Estimates, from a fitted model

Each compound, then its ML-estimated lattice constant a [Å]
Ce3InRu (Pm-3m, #221), 9.60
Ca0.45La0.55B6 (Pm-3m, #221), 6.44
K2RbHoP2O8 (P-3m1, #164), 5.761
CeVSi3 (P6_3/mmc, #194), 6.68
AgCaBe2B2O6F (P-31c, #163), 6.87
CaZnNiTi3O9 (R-3, #148), 5.550
Sm25Co49P33 (P-6m2), 5.261
CsSi0.2Se0.8O3 (P6_3mc, #186), 8.08
Sm8C3BrO25 (P6_3, #173), 9.74
SrSnBi (P6_3/mmc, #194), 5.389
Li2P3O8 (P4bm, #100), 8.53
Cd2GaCuS4 (I-42m, #121), 5.544
SmK3Al3B12S12I (P6_322, #182), 9.32
Y2MnO4 (I-4), 8.73
PrV3Co (I4mm, #107), 6.70
Ti0.77V0.23P1.4Se0.5 (P4/nmm, #129), 4.875